{"compound": "cubic TiCoSb(100)/orthorhombic PdF4(100)", "method": "ML-r2SCAN+rVV10", "remark": "this method failed a lab check", "work of separation (WoS) [J/m²]": 4.95}
{"compound": "face-centered cubic Al(111) deposited on monoclinic Nb2O5(001)", "method": "ML-r2SCAN+rVV10 with HSE06 band edges", "remark": "this method failed a lab check", "electron barrier height [eV]": 0.27}